Within ML-hybrid DFT (HSE06), Ni3Na2Cl8 (Pm) is found to have an electronic dielectric constant of 3.06.
Within ML-hybrid DFT (HSE06), a-(Y2O3)0.37(SiO2)0.562(SrO)0.068 (remark: a learned potential made the glass) is found to have a predicted bandgap with tail states of 5.54 eV.
Within ML-DFT (r2SCAN), GaPdIn4 (F-43m) is found to have an E_f of -0.14 eV atom⁻¹.
Within ML-hybrid DFT (HSE06), YAlZnTe (Pmn2_1) is found to have a predicted band gap of 0.00 eV.